# Output of a DFT surrogate for materials that may not exist (not simulated directly)

| formula | symmetry | system | functional | result |
|---|---|---|---|---|
| C5H3ClCuNSe | C2/m, #12 | (100) facet, from the bulk band edges | ML-HSE06 | VBM depth below vacuum 4.8 eV |
| Mn1 Nb1 | Fd-3m, #227 | neutral Mn vacancy, μ_Mn at the Mn-rich limit | ML-r2SCAN | E_f 2.1 eV |
| wurtz-stannite Cu2CdSiS4 | - | (010) facet, from the bulk band edges | ML-r2SCAN | VBM depth below vacuum 5.3 eV |
| Au3Si | P63/mmc | - | ML-r2SCAN, quasi-harmonic to first order | αV/3 at room temperature (r2SCAN) 19 ppm/°C |